Within ML-HSE06 with spin-orbit coupling where it matters, averaged at 300 K, over all directions, tetragonal ReAlSi [I4mm, #107] is found to have a direction-averaged hole mass from HSE06 of 0.36 m_0.

Within ML-r2SCAN+rVV10, orthorhombic magnesium gallium selenide (MgGa₂Se₄) [Pbam, #55] is found to have an effective mass (holes) of 1.00 m_0.

Within ML-r2SCAN+U+rVV10, orthorhombic Na₆GeBr₆ClF [Ibca, #73] is found to have an effective mass (holes) of 2.13 m_0.

Within ML-r2SCAN+rVV10, monoclinic In₃ThCl₇ [Cm, #8] is found to have an effective mass (holes) of 1.66 m_0.